Crystal, Symmetry, Theory, Shear modulus [GPa]
C14H11NaO4, C2/c, ML-r2SCAN+rVV10, 6.6
orthorhombic Y5Ti4, Pnma, ML-DFT (r2SCAN), 25.5